# Surrogate-model predictions

Task: estimate the ML-DFT-r2SCAN result for AgTeO4 in P21/c.
Answer: electron effective mass 1.80 m0